Calculated results with some random noise added

ferroelectric orthorhombic HfO2, Al_Hf-Si_Hf pair; approximate HSE06; binding energy (positive if they attract) (between neutral defects) 0.16 eV
BN (F-43m), S on N's site next to S on N's site; approximate HSE06; complex binding energy for total charge 0 0.27 eV
AlN (P63mc), Si migration by the interstitial mechanism, wurtzite, charge 0; approximate r2SCAN; activation energy for migration (within the (0 0 1) plane) 0.99 eV
zircon-type HfSiO4, first-neighbour pair formed by one Al atom in place of a host Si atom and the O vacancy; approximate HSE06; transition level for +1/0 relative to the VBM 4 eV
2H-MoS2 (P63/mmc), 1NN complex of the Re-on-Mo substitution with F on the S sublattice; approximate HSE06; +1/0 charge-state transition energy above the VBM 0.32 eV
bixbyite Y2O3, F on O's site next to Zr on Y's site; approximate HSE06; +2/+1 level relative to the VBM 4.68 eV
wurtzite BeO (P63mc), lithium atom occupying a beryllium site next to lithium replacing a beryllium atom; approximate HSE06; binding energy associated with Li_Be(-1) + Li_Be(0) → Li_Be–Li_Be(-1) 0.51 eV
3C-SiC (F-43m), Al occupying one Si site immediately neighbouring the C_Si substitutional defect; approximate HSE06; 0/-1 level below the conduction band minimum 1.6 eV